Estimated by a model fitted to DFT

P-3m1 Ni2In3(10-10) on P-3m1 BaMg2As2(0001) was studied in ML-predicted r2SCAN+rVV10 (remark: this method failed a lab check: work of separation), where its work of separation (WoS) equals 1.36 J m-2. the cubic Nb$_{3}$Sn(110)/bcc K(110) interface was studied in ML-predicted r2SCAN+rVV10, where its work of separation (WoS) equals 1.15 J m-2.